- Ba2Nb2O7 (No. 36), W_Nb defect: ML-DD-RSH-CAM (remark: further charges may be stable) (+1/0) level relative to the valence band maximum 4.41 eV
- monolayer MoS2 on Tl(10-10): ML-r2SCAN+rVV10 with HSE06 band edges (remark: this method failed a lab check) n-type Schottky barrier 0.24 eV
- MnV4Co3Cu2Si4 (No. 229): ML-HSE06 hybrid DFT predicted energy band gap 0.00 eV
- SiGe (Ge fraction 0.40625)/Ge heterojunction, (001) orientation, at the in-plane lattice constant of GaAs: ML-HSE06 + SOC (remark: this method failed a lab check) valence band offset E_v(first layer) − E_v(second layer) -0.40 eV